Values estimated by a neural network for known or invented materials (not simulated directly)

ML-DD-RSH-CAM gives a zirconium atom occupying an indium lattice site in ordered InAs$_{0.75}$P$_{0.25}$ (space group Pmm2) (remark: further charges may be stable) an ε(0/-1) − E$_v$ of 1.1 eV.